ML estimates for known or invented materials (not first-principles results):

Hf7HBr8Cl7 (P-1, no. 2); ML-r2SCAN + spin-orbit coupling; valence-band linear Rashba/Dresselhaus spin-splitting coefficient: 0.000 eV Å
Rb2O (rubidium oxide) (R-3m, no. 166); ML-r2SCAN + spin-orbit coupling; valence-band linear Rashba/Dresselhaus spin-splitting coefficient: 0.000 eV Å
Ti(PoO3)2 (P2_1/c, no. 14); ML-r2SCAN + spin-orbit coupling; valence-band linear Rashba/Dresselhaus spin-splitting coefficient: 0.000 eV Å
Ba6MnNb4O18 (R-3m, no. 166); ML-r2SCAN + spin-orbit coupling; valence-band linear Rashba/Dresselhaus spin-splitting coefficient: 0.000 eV Å
C36H34O2 (P-1); ML-r2SCAN + spin-orbit coupling; valence-band linear Rashba/Dresselhaus spin-splitting coefficient: 0.000 eV Å
Au2SnTiS4 (I-42m, no. 121); ML-r2SCAN + spin-orbit coupling; valence-band linear Rashba/Dresselhaus spin-splitting coefficient: 0.219 eV Å
CaCdGeCl8 (P1, no. 1); ML-r2SCAN + spin-orbit coupling; valence-band linear Rashba/Dresselhaus spin-splitting coefficient: 0.083 eV Å
MgAl4Zn6CoO15 (P2_1/m, no. 11); ML-r2SCAN + spin-orbit coupling; valence-band linear Rashba/Dresselhaus spin-splitting coefficient: 0.000 eV Å
ZrAg2GeTeS3 (Cm); ML-r2SCAN + spin-orbit coupling; valence-band linear Rashba/Dresselhaus spin-splitting coefficient: 0.319 eV Å
N12H16O2 (P21/c); ML-r2SCAN + spin-orbit coupling; valence-band linear Rashba/Dresselhaus spin-splitting coefficient: 0.000 eV Å
HfUO5 (C2/c); ML-r2SCAN + spin-orbit coupling; valence-band linear Rashba/Dresselhaus spin-splitting coefficient: 0.000 eV Å
ZnH4C4O4 (C2/c); ML-r2SCAN + spin-orbit coupling; valence-band linear Rashba/Dresselhaus spin-splitting coefficient: 0.000 eV Å
Ba3Sb2P (P-62m, no. 189); ML-r2SCAN + spin-orbit coupling; valence-band linear Rashba/Dresselhaus spin-splitting coefficient: 0.059 eV Å
MnSi6C5N2 (C2, no. 5); ML-r2SCAN + spin-orbit coupling; valence-band linear Rashba/Dresselhaus spin-splitting coefficient: 0.065 eV Å
CdZn3TeSe3 (R3m); ML-r2SCAN + spin-orbit coupling; valence-band linear Rashba/Dresselhaus spin-splitting coefficient: 0.091 eV Å
MgSe (magnesium selenide) (Fm-3m, no. 225); ML-r2SCAN + spin-orbit coupling; valence-band linear Rashba/Dresselhaus spin-splitting coefficient: 0.000 eV Å